formula  theory  remark  electron injection barrier [eV]
rhombohedral RbHoSe₂(10-14) contacted by cubic Co₂MnSi(111), fit 2  ML-r²SCAN+rVV10 with HSE06 band edges  this method failed a lab check; 4f levels left out  0.62